Calculated results with some random noise added

approximate hybrid DFT (HSE06) gives Sc substituting for Si paired with Sc substituting for Si in 4H-SiC (P6_3mc) an association energy (neutral defects, > 0 is attractive) of -0.33 eV.

approximate hybrid DFT (HSE06) gives C on O's site next to Si on Ga's site in β-Ga2O3 (C2/m) an association energy (C_O^0 + Si_Ga^+ ⇌ (C_O–Si_Ga)^+, > 0 is attractive) of -0.4 eV.

approximate hybrid DFT (HSE06) predicts that Al substituting for Y paired with Zr substituting for Y in cubic Y2O3 (Ia-3) has an association energy (Fermi energy at the conduction band edge, > 0 is attractive) of -0.25 eV.

approximate hybrid DFT (HSE06) gives N substituting for O paired with a vacancy on the Cu sublattice in Cu2O (Pn-3m) (remark: the host may rearrange around v_Cu(0)) an association energy (neutral defects, > 0 is attractive) of 0.28 eV.

approximate hybrid DFT (HSE06) predicts that P on Si's site next to Ti on Si's site in beta-Si3N4 (P63/m) has an association energy (P_Si^+ + Ti_Si^0 ⇌ (P_Si–Ti_Si)^+, > 0 is attractive) of 0.06 eV.

approximate hybrid DFT (HSE06) predicts that P on Te's site next to interstitial H in zinc-blende CdTe (F-43m) has an association energy (neutral defects, > 0 is attractive) of 3 eV.

approximate hybrid DFT (HSE06) gives C substituting for N paired with Si substituting for B in cubic BN an association energy (C_N^0 + Si_B^+ ⇌ (C_N–Si_B)^+, > 0 is attractive) of -0.07 eV.

approximate hybrid DFT (HSE06) predicts that Ca on Al's site next to Ge on Al's site in wurtzite AlN (P63mc) has an association energy (Ca_Al^+ + Ge_Al^+ ⇌ (Ca_Al–Ge_Al)^2+, > 0 is attractive) of 0.05 eV.

approximate hybrid DFT (HSE06) predicts that C substituting for O paired with an interstitial H atom in HfZrO4 (Pc) (ordered alloy) (remark: the host may rearrange around C_O(+4)) has an association energy (C_O^4+ + H_i^+ ⇌ (C_O–H_i)^5+, > 0 is attractive) of -0.27 eV.

approximate hybrid DFT (HSE06) predicts that C substituting for O paired with Ti substituting for In in cubic In2O3 (remark: C_O–Ti_In(+7) has rearranged away from the named sites; the host may rearrange around C_O–Ti_In(+7); C_O–Ti_In(+7) may not be converged; C_O(+6) may not be converged) has an association energy (C_O^6+ + Ti_In^+ ⇌ (C_O–Ti_In)^7+, > 0 is attractive) of -1 eV.

approximate hybrid DFT (HSE06) gives N substituting for O paired with Nb substituting for Hf in m-HfO2 an association energy (N_O^- + Nb_Hf^0 ⇌ (N_O–Nb_Hf)^-, > 0 is attractive) of 0.07 eV.

approximate hybrid DFT (HSE06) gives Al substituting for Ga paired with a vacancy on the N sublattice in wurtzite GaN an association energy (neutral defects, > 0 is attractive) of -0.86 eV.

approximate hybrid DFT (HSE06) gives a vacancy of Ca next to interstitial F in CaF2 (Fm-3m) (remark: the host may rearrange around v_Ca–F_i(+2); the host may rearrange around v_Ca(+1); a lower state of v_Ca(+1) may be missing; the host may rearrange around F_i(+1)) an association energy (V_Ca^+ + F_i^+ ⇌ (V_Ca–F_i)^2+, > 0 is attractive) of 0.14 eV.

approximate hybrid DFT (HSE06) predicts that Hf substituting for Al paired with N substituting for O in rhombohedral LaAlO3 (R-3c) has an association energy (Hf_Al^+ + N_O^- ⇌ (Hf_Al–N_O)^0, > 0 is attractive) of 0.45 eV.

approximate hybrid DFT (HSE06) gives substitutional C paired with substitutional C in diamond-cubic Ge (Fd-3m) an association energy (C_Ge^0 + C_Ge^0 ⇌ (C_Ge–C_Ge)^0, > 0 is attractive) of -1.28 eV.

approximate hybrid DFT (HSE06) gives B substituting for Si paired with B substituting for Si in sinoite (Si2N2O) (remark: the host may rearrange around B_Si–B_Si(0)) an association energy (neutral defects, > 0 is attractive) of 1.55 eV.

approximate hybrid DFT (HSE06) predicts that C substituting for Si paired with an interstitial K atom in α-quartz SiO2 has an association energy (Fermi energy at mid-gap, > 0 is attractive) of 0 eV.

approximate hybrid DFT (HSE06) gives Ge substituting for Zr paired with Nb substituting for Zr in monoclinic ZrO2 (P2_1/c) an association energy (Ge_Zr^2- + Nb_Zr^- ⇌ (Ge_Zr–Nb_Zr)^3-, > 0 is attractive) of -0.12 eV.

approximate hybrid DFT (HSE06) predicts that N on Si's site next to interstitial C in diamond cubic Si (Fd-3m) has an association energy (Fermi energy at the valence band edge, > 0 is attractive) of 2.94 eV.

approximate hybrid DFT (HSE06) predicts that S on As's site next to a vacancy of Ga in zinc-blende GaAs (F-43m) (remark: v_Ga can rearrange into a lower defect) has an association energy (S_As^+ + V_Ga^2- ⇌ (S_As–V_Ga)^-, > 0 is attractive) of 1.12 eV.

approximate hybrid DFT (HSE06) predicts that In substituting for Sn paired with N substituting for O in rutile SnO2 has an association energy (Fermi energy at mid-gap, > 0 is attractive) of 0.11 eV.

approximate hybrid DFT (HSE06) predicts that Ga substituting for Al paired with Hf substituting for Al in alpha-Al2O3 has an association energy (Fermi energy at mid-gap, > 0 is attractive) of 0.22 eV.

approximate hybrid DFT (HSE06) gives Cd on In's site next to Mg on In's site in zinc-blende InP (F-43m) an association energy (Fermi energy at the conduction band edge, > 0 is attractive) of -0.41 eV.

approximate hybrid DFT (HSE06) predicts that C on Si's site next to C on Si's site in zinc-blende SiGe (F-43m) (an ordered alloy) (remark: C_Si–C_Si can rearrange into a lower defect; C_Si(0) can rearrange into a lower defect) has an association energy (C_Si^0 + C_Si^0 ⇌ (C_Si–C_Si)^0, > 0 is attractive) of -0.07 eV.

approximate hybrid DFT (HSE06) gives Al on Ga's site next to interstitial F in InGaZnO4 (P2/m) (an ordered alloy) (remark: Al_Ga–F_i can rearrange into a lower defect; F_i can rearrange into a lower defect) an association energy (Al_Ga^0 + F_i^- ⇌ (Al_Ga–F_i)^-, > 0 is attractive) of 0.23 eV.

approximate hybrid DFT (HSE06) predicts that Cu substituting for Zn paired with In substituting for Zn in wurtzite ZnO (P6_3mc) has an association energy (neutral defects, > 0 is attractive) of -0.05 eV.

approximate hybrid DFT (HSE06) gives a sulfur–zinc divacancy in zinc-blende ZnS an association energy (V_S^2+ + V_Zn^2- ⇌ (V_S–V_Zn)^0, > 0 is attractive) of 2.45 eV.

approximate hybrid DFT (HSE06) gives substitutional O paired with substitutional O in diamond (C) an association energy (neutral defects, > 0 is attractive) of 4.85 eV.

approximate hybrid DFT (HSE06) predicts that Be substituting for Ga paired with Te substituting for Sb in zinc-blende GaSb has an association energy (neutral defects, > 0 is attractive) of 1.16 eV.

approximate hybrid DFT (HSE06) predicts that N on O's site next to N on O's site in MgO (Fm-3m) has an association energy (neutral defects, > 0 is attractive) of 0.09 eV.

approximate hybrid DFT (HSE06) predicts that N substituting for S paired with P substituting for S in molybdenite (MoS2) (P6_3/mmc) (remark: N_S–P_S(-2) has its parts in two layers) has an association energy (Fermi energy at the conduction band edge, > 0 is attractive) of -0.24 eV.